K2Y6AgGe2S15 (P1) | ML-r²SCAN and r²SCAN+rVV10 | static permittivity 14.7
corundum-type Mg4Nb2O9 | ML-r2SCAN | static permittivity 13.4
Sr2LaTaO6 (P21/c) | ML-r2SCAN | static permittivity 31.8
In2Ga4O9 (Pbam) | ML-r²SCANh | static permittivity 11.2